Throughout this document, values are a machine-learned model's estimates of what the named functional would produce, not calculations or measurements. Some random noise has been added.

The surrogate hybrid DFT (HSE06) value of the binding energy E$_{b}$ (neutral defects, positive if bound) for Co on Ge's site next to Pt on Ge's site in zinc-blende SiGe (F-43m, an ordered alloy) is -0.4 eV.
The surrogate hybrid DFT (HSE06) data give the interstitial trapping energy (energy before capture minus energy after, neutral charge states throughout) for S at an interstitial site trapped by a dopant-vacancy complex of composition In3V in silicon as 4.3 eV.
The E_b (isolated defects minus complex) for neutral pair from neutral constituents for the lanthanum–cobalt complex (La_Ge–Coᵢ) in germanium, according to surrogate hybrid DFT (HSE06), is 2.17 eV.
At the surrogate hybrid DFT (HSE06) level, the pairing energy (neutral defects, positive = bound) for boron at a substitutional site next to vanadium at a substitutional site in α-germanium is 0.8 eV.
Based on surrogate hybrid DFT (HSE06), the E_bind (positive = bound) for neutral defects for La on Ge's site next to Zn on Si's site in zinc-blende SiGe (F-43m, an ordered alloy) is estimated at about 1.5 eV.
For Ti at an interstitial site attached to a complex of one vacancy and three Se on adjoining lattice sites in Si (remark: all defects neutral), the stepwise interstitial binding energy expected from surrogate hybrid DFT (HSE06) is 1.32 eV.
Here the binding energy of the complex for neutral defects (> 0 is attractive) for the Al$_\text{i}$-Sc$_\text{Si}$ complex in zinc blende Si$_{0.5}$Ge$_{0.5}$ (an ordered alloy) is given by surrogate hybrid DFT (HSE06) as about 3.4 eV.
With the surrogate hybrid DFT (HSE06) functional, the trap binding energy (last interstitial only, all species neutral, positive if trapped) for an extra S atom between lattice sites added to a vacant site bordered by one Se in substitutional positions in diamond cubic Si (Fd-3m) works out to 4.8 eV.
This section concerns interstitial Ni trapped by a monovacancy with three Se substituted in its first shell in diamond-cubic Ge, whose interstitial detachment energy (cost of moving the added interstitial far from the cluster, all species neutral) in surrogate hybrid DFT (HSE06) is 2.0 eV.
Here the binding energy (positive if they attract) (between neutral defects) for the Au interstitial paired with Ge-site Zr in zinc-blende Si$_{0.5}$Ge$_{0.5}$ (chemically ordered alloy) is given by surrogate hybrid DFT (HSE06) as 2.80 eV.
Within surrogate hybrid DFT (HSE06), the binding energy (positive if they attract) (between neutral defects) for interstitial Co neighboring interstitial Ta in zinc-blende Si0.5Ge0.5 (F-43m, no. 216, an ordered alloy) comes to about 1.4 eV.
Surrogate hybrid DFT (HSE06) puts the pair binding energy for neutral pair from neutral constituents (energy released on pairing) for Mg on Ge's site next to interstitial Au in diamond-cubic Ge (Fd-3m) at 2.5 eV.
The surrogate hybrid DFT (HSE06) number for the binding energy of the complex (neutral pair from neutral constituents, positive means attraction) of Hf_i-O_i in diamond cubic silicon (Fd-3m, cubic) is about 0.84 eV.
The surrogate hybrid DFT (HSE06) result for the neutral-interstitial binding energy of a dopant-vacancy complex of composition B2V in diamond-cubic Ge (Fd-3m) with the Li interstitial attached is 2.1 eV.
